Surrogate-model predictions (not simulated directly)

## IrTe2–1L-HfSe2 interface
ML-r2SCAN+rVV10 results
unrelaxed work of separation: 0.3 J/m²

## Pr3Ni3Sb4 (space group I-43d)
ML-r2SCAN results
formation energy: -0.9 eV per atom

## Bi3Sb on amorphous ZrO2
ML-r2SCAN results
remark: a learned potential made the glass; this method failed a lab check
effective work function: 4.4 eV

## Nb3WSe8 bilayer
ML-r2SCAN+rVV10 results
remark: this method failed a lab check
work of separation: 0.37 J/m²

## Nb2C (diniobium carbide) (space group P63/mmc, hexagonal), (10-12) face
ML-r2SCAN results
surface energy: 2.7 J/m²

## TlZn(NO2)3 (space group R3, rhombohedral), Tl_i defect
ML-DD-RSH-CAM results
remark: further charges may be stable
transition level above valence band (+1/0): 3.9 eV

## Zn2PF (space group I41/amd), (100) surface, from the bulk band edges
ML-r2SCAN results
ionization energy: 5.1 eV

## MnIn2CrO6 (space group P1, triclinic), at a temperature of 300 K
ML-r2SCAN+U results
isotopically pure lattice thermal conductivity: 10 W/(m K)

## film of MnPd(001) [P4/mmm] on Mg2V2O7(001) [P-1]
ML-r2SCAN+rVV10 with HSE06 band edges results
remark: this method failed a lab check
electron barrier: 0.4 eV

## Ti2ON2 (space group P1, triclinic)
ML-HSE06 results
static dielectric constant: 46

## Li3ScO4 (space group P2/c, monoclinic)
ML-r2SCAN results
electron effective mass: 1.6 electron masses

## BeGaPTe (space group Pccn)
ML-GW (G0W0@r2SCAN) results
estimated band gap: 2.2 eV

## amorphous Ge-Si-O (cation ratio Ge:Si = 52:48)
ML-r2SCAN with HSE06's shift results
remark: a learned potential made the glass; this method failed a lab check
estimated Tauc gap: 5.5 eV

## K2RaO2 (space group P-3m1, trigonal), (0001) face
ML-r2SCAN+rVV10 results
ionization energy: 1.4 eV

## amorphous Se-Si (32 at.% Si, balance Se)
ML-HSE06 results
remark: a learned potential made the glass
estimated gap without tail states: 3.0 eV

## KPN2 (space group C2/c, monoclinic)
ML-r2SCAN+rVV10 results
bulk modulus: 76 GPa

## GaP/Hg0.0625Mg0.9375S0.9375Te0.0625 on GaAs(001)
ML-HSE06 + SOC results
remark: this method failed a lab check
electron barrier from the first layer into the second: 0.1 eV

## K2WO4 (potassium tungstate) (space group Cmce, orthorhombic)
ML-r2SCAN results
estimated band gap: 5.3 eV

## LuSCl (space group R-3m, rhombohedral), Lu_i defect
ML-DD-RSH-CAM results
remark: further charges may be stable
transition level above valence band (0/-1): 4.8 eV

## amorphous hafnium aluminum oxide (Hf0.78Al0.22O1.89)
ML-r2SCAN results
remark: a learned potential made the glass
static dielectric constant: 17

## Na2O(111) [Fm-3m] covered by InGaO3(10-10) [P63/mmc]
ML-r2SCAN+rVV10 with HSE06 band edges results
valence offset (film less substrate): -1.4 eV

## Na4Li3Mg4AgTe8 (space group P-1, triclinic)
ML-r2SCAN and r2SCAN+rVV10 results
electronic permittivity: 5.1

## SrMg2Bi2 (space group P-3m1, trigonal), C_Bi defect
ML-HSE06 results
remark: further charges may be stable
transition level above valence band (0/-1): 0.0 eV

## Tb3CuSnS7 (space group P63), Au on Tb's site
ML-HSE06 results
remark: further charges may be stable; 4f levels left out
transition level above valence band (+1/0): 0.3 eV

## amorphous Te-Sb-Si (14 at.% Sb and 10 at.% Si, balance Te)
an ML model of a learned potential results
density: 5.5 g/cm³

## KNaIn2SiSe6 (space group Cc, monoclinic)
ML-r2SCAN+rVV10 results
remark: without LO-TO splitting
highest zone-center phonon: 434 cm⁻¹

## Ti4CoN2 (space group I4/mmm, tetragonal)
ML-r2SCAN results
formation energy: -1.3 eV per atom

## Zr3W gate electrode on a-HfSiO4
ML-r2SCAN results
remark: a learned potential made the glass; this method failed a lab check
effective work function: 3.9 eV

## amorphous Al50Pb27Zr23 oxide
ML-r2SCAN+rVV10 results
remark: a learned potential made the glass
density: 5.4 g/cm³

## junction between SiGe (Ge fraction 0.28125) and SiSn (Sn fraction 0.125) on Ge(110)
ML-HSE06 + SOC results
remark: this method failed a lab check
hole barrier from the first layer into the second: 0.0 eV

## ZnMg2O3 (space group Immm, orthorhombic), (011) face, from the bulk band edges
ML-HSE06 results
ionization energy: 5.8 eV

## Sc2SnS (space group Cmcm, orthorhombic), scandium–tin anti-site defect pair, charge: 0
ML-r2SCAN results
energy to exchange two nearby atoms: 3.7 eV